compound	symmetry	theory	hole mass [m₀]
NiCu₃Fe₆H₆Br₂O₁₄	Pc	ML-r²SCAN+U	9.0
KNaTa2O6	R3m	ML-r2SCAN	2.28